Task: estimate the ML-HSE06+SOC result for a Zn0.1875Cd0.8125S0.625Se0.375/InAs heterostructure (substrate: InP(001)) (remark: this method failed a lab check).
Answer: VBM of Zn0.1875Cd0.8125S0.625Se0.375 relative to InAs -1.23 eV

Q: What does ML-DFT (r2SCAN) give for the (010) facet of CaGeO3 (calcium metagermanate) in Cmcm?
A: The surface energy is 1.18 J/m².

Q: What does ML-DFT (r2SCAN) give for the (100) facet of CdGa4Mg2 in Im-3m?
A: The work function Φ is 4.00 eV.

Task: estimate the ML-HSE06+SOC result for an Al0.0625In0.9375As/InP heterostructure (substrate: InP0.8125Sb0.1875(001)) (remark: this method failed a lab check).
Answer: CBM of InP relative to In0.9375Al0.0625As 0.38 eV

Task: estimate the ML-DFT (r2SCAN) result for CoIn8Tm2 in P4/mmm.
Answer: bare plasma frequency ωpl 4.36 eV

Q: What does ML-DFT (r2SCAN) give for C13La2Lu5Si5 in P2?
A: The G is 90 GPa.

Q: What does ML-DFT (r2SCAN) give for ZrScAl3SiO10 in P41?
A: The optical dielectric constant calculated with r2SCAN is 3.59.

Q: What does ML-r2SCAN+rVV10 with HSE06 band edges give for Co2FeGa (100)/TaON (100) (remark: this method failed a lab check)?
A: The n-type barrier height is 0.51 eV.

Q: What does ML-HSE06+SOC give for InAs0.125P0.875/In0.4375Al0.5625As on InAs(001) (remark: this method failed a lab check)?
A: The VBM of InAs0.125P0.875 relative to In0.4375Al0.5625As is -0.09 eV.

Task: estimate the ML-PBEsol+U result for Ba2CrO6Zr in I4/mmm.
Answer: static relative permittivity 62.8

Q: What does an ML model of the study of a defect (r2SCAN+rVV10, against HSE06's band edges) give for substitutional vanadium on the bismuth site in Bi2Se3 (bismuth triselenide) in Pnma (remark: further charges may be stable)?
A: The defect formation energy E_f (EF at midgap, most favorable chemical potentials) is 1.13 eV.

Q: What does ML-DFT (r2SCAN) give for the Ga_Pd + Pd_Ga antisite pair in Ca3Ga4Mg9PdY8 in R3 (charge: 0)?
A: The E_f (close antisite pair) is 0.18 eV.